MgHgMn₂Te₄ (I4̄2m) was studied in ML-DD-RSH-CAM with spin-orbit coupling, where its estimated band gap equals 2.21 eV.

Silicon dissolved at low concentration in Sb (R3̄m) was studied in ML-r2SCAN+rVV10, where its solution energy relative to the elemental solute equals 0.69 eV.

Cd₆Si₅Sb₁₂ (I4̄3m) was studied in ML-DFT-r2SCAN, where its formation energy equals 0.03 eV per atom.

In₂AsP with an a-Al₀.₆Si₀.₄O₁.₀₃N₀.₄₄ overlayer was studied in ML-r2SCAN with hybrid band edges (remark: a learned potential made the glass; this method failed a lab check), where its CBO (insulator relative to the semiconductor) equals 3.47 eV.

Within ML-r2SCAN+rVV10, melt-quenched amorphous germanium-phosphorus-selenium-sulfur (15 at.% Ge, 5 at.% P, 71 at.% Se and 9 at.% S) (remark: a learned potential made the glass) is found to have a tensile modulus of 12.6 GPa.

Within ML-r2SCAN+rVV10, the trigonal Sc₂C(011̄1)/orthorhombic Sn₂S₃(001) interface (remark: this method failed a lab check) is found to have a work per unit area to separate the interface into two free surfaces of 2.36 J/m2.

Within ML-DFT-r2SCAN, the (001) surface of RaFe2P2 (I4/mmm) is found to have a work function φ of 1.45 eV.

The (110) surface plane of TbCuW₂O₈ (P1̄) (from the bulk band edges) was studied in ML-DFT-HSE06 (remark: 4f levels left out), where its ionization energy equals 6.42 eV.

The (101̄) surface plane of Cs₂S₂O₇ (C2/c) was studied in ML-DFT-r2SCAN, where its ionization energy equals 6.90 eV.

Rb₁₁SbTe₄ (I4/m) was studied in ML-r2SCAN+rVV10, where its estimated band gap equals 0.86 eV.

Within ML-DFT-r2SCAN, Mg₂Si₄SnGe (C2/c) is found to have a mean linear CTE at 300 K of 8.2 10⁻⁶/K.

The (131) surface plane of Ta₃W₄B₂ (Cmmm) was studied in ML-DFT-r2SCAN, where its work function φ equals 4.33 eV.